Surrogate-model predictions

P4/mmm CoPt(100) on Pmn21 Cu3PSe4(010)
functional: ML-r2SCAN+rVV10
remark: this method failed a lab check: work of separation
ideal work of separation (W_sep): 2.2 J/m2

trigonal magnesium bromide (0001) on tetragonal copper gallium diselenide (110)
functional: ML-r2SCAN+rVV10
ideal work of separation (W_sep): 0.2 J/m2

I4/m Zr5Te4(110) on P63/mmc TiSe(10-10)
functional: ML-r2SCAN+rVV10
ideal work of separation (W_sep): 0.6 J/m2

cubic MgAg(100) on cubic PtIn2(111)
functional: ML-r2SCAN+rVV10
ideal work of separation (W_sep): 1.6 J/m2

Pnma PdGe(101) on Fm-3m CsF(110)
functional: ML-r2SCAN+rVV10
remark: this method failed a lab check: work of separation
ideal work of separation (W_sep): 0.4 J/m2

cubic germanium telluride (100) on cubic rubidium bromide (100)
functional: ML-r2SCAN+rVV10
ideal work of separation (W_sep): 0.2 J/m2

F-43m CdS(100) on Fm-3m Na2Se(111)
functional: ML-r2SCAN+rVV10
ideal work of separation (W_sep): 0.7 J/m2

monoclinic barium orthotitanate (10-1) on orthorhombic lanthanum gallate (100)
functional: ML-r2SCAN+rVV10
ideal work of separation (W_sep): 1.6 J/m2

hexagonal tungsten carbide (11-20) on hexagonal CoSn(20-21)
functional: ML-r2SCAN+rVV10
ideal work of separation (W_sep): 3.4 J/m2

orthorhombic barium germanate (001) on monoclinic lanthanum disilicate (001)
functional: ML-r2SCAN+rVV10
ideal work of separation (W_sep): 1 J/m2

R-3m B13C2(0001) on R-3m Y2C(0001)
functional: ML-r2SCAN+rVV10
ideal work of separation (W_sep): 3.7 J/m2

cubic Nb3Te(110) on cubic YIr2(110)
functional: ML-r2SCAN+rVV10
ideal work of separation (W_sep): 5.3 J/m2

I4/mcm Ta2B(001) on P6/mmm YbSi2(11-21)
functional: ML-r2SCAN+rVV10
ideal work of separation (W_sep): 3.6 J/m2

cubic niobium nitride (100) on rhombohedral sodium yttrium sulfide (10-11)
functional: ML-r2SCAN+rVV10
remark: this method failed a lab check: work of separation
ideal work of separation (W_sep): 0.6 J/m2

CoAl(110) on VB(101) (CrB structure)
functional: ML-r2SCAN+rVV10
remark: this method has passed no lab check, and failed one on pairs that react
separation work: 3.9 J/m2

cubic LaMg(100) on tetragonal Pt3Ge(101)
functional: ML-r2SCAN+rVV10
ideal work of separation (W_sep): 3.7 J/m2

orthorhombic iridium monosilicide (101) on tetragonal zirconia(101)
functional: ML-r2SCAN+rVV10
remark: this method failed a lab check: work of separation
ideal work of separation (W_sep): 1.3 J/m2

CrB-type tantalum monoboride (101) covered by platinum(001)
functional: ML-r2SCAN+rVV10
remark: this method has passed no lab check, and failed one on pairs that react
separation work: 4.8 J/m2

P6/mmm AlB2(10-12) on C2/m GaTe(20-1)
functional: ML-r2SCAN+rVV10
remark: this method failed a lab check: work of separation
ideal work of separation (W_sep): 0.3 J/m2

cubic potassium hexachloropalladate(IV) (111) on rhombohedral KDyS2(0001)
functional: ML-r2SCAN+rVV10
ideal work of separation (W_sep): 0.5 J/m2

cubic molybdenum(100) on hexagonal YGa2(10-11)
functional: ML-r2SCAN+rVV10
ideal work of separation (W_sep): 3.4 J/m2

silica(110) (rutile type) covered by CuAu(101)
functional: ML-r2SCAN+rVV10
remark: this method failed a lab check: a work of adhesion's change between two substrates
separation work: 0.7 J/m2

cubic PdCu3(110) on tetragonal Zr3Si(100)
functional: ML-r2SCAN+rVV10
ideal work of separation (W_sep): 4.1 J/m2

cubic scandium antimonide (100) on cubic indium arsenide (110)
functional: ML-r2SCAN+rVV10
remark: this method failed a lab check: work of separation
ideal work of separation (W_sep): 0.8 J/m2

cubic rubidium iodide (110) on monoclinic arsenic telluride (001)
functional: ML-r2SCAN+rVV10
ideal work of separation (W_sep): 0.2 J/m2

hexagonal yttrium diboride (11-20) on cubic boron phosphide (110)
functional: ML-r2SCAN+rVV10
remark: this method failed a lab check: work of separation
ideal work of separation (W_sep): 2.3 J/m2

hexagonal zirconium(10-11) on orthorhombic iron monoboride (110)
functional: ML-r2SCAN+rVV10
ideal work of separation (W_sep): 4.2 J/m2

cubic tantalum(110) on orthorhombic indium monosulfide (100)
functional: ML-r2SCAN+rVV10
remark: this method failed a lab check: work of separation
ideal work of separation (W_sep): 2.9 J/m2

orthorhombic V3B4(110) on hexagonal molybdenum ditelluride (0001)
functional: ML-r2SCAN+rVV10
remark: this method failed a lab check: work of separation
ideal work of separation (W_sep): 0.9 J/m2

hexagonal titanium(10-11) on hexagonal beryllium oxide (10-10)
functional: ML-r2SCAN+rVV10
remark: this method failed a lab check: work of separation
ideal work of separation (W_sep): 1.6 J/m2

Cu(111) on SnO(001) (litharge structure)
functional: ML-r2SCAN+rVV10
remark: this method failed a lab check: a work of adhesion's change between two substrates
separation work: 1.3 J/m2

cubic radium(110) on trigonal MgBe2N2(0001)
functional: ML-r2SCAN+rVV10
remark: this method failed a lab check: work of separation
ideal work of separation (W_sep): 0.5 J/m2